Machine-learning estimates, not calculations

With ML-estimated r2SCAN, we obtain for interstitial Sb, q = +1 in AlAs (space group F-43m) (zinc-blende) a migration barrier of 0.98 eV. With estimated r2SCAN, we obtain for the -3 state of As_Hf bound to a nearest-neighbour Hf vacancy in polar orthorhombic HfO2 an activation energy for migration of 2.48 eV. Calculations on a nearest-neighbor pair of interstitial Co and Y replacing a Zr atom in monoclinic ZrO2 with ML-predicted HSE06 (remark: shallow levels aren't counted) yield a thermodynamic charge transition level (+2/+1) from the valence band of 1.4 eV. With ML-predicted HSE06, we obtain for a Ca vacancy beside Si in place of one F atom in CaF2 (space group Fm-3m) a pair binding energy at total charge +4 of 4.92 eV.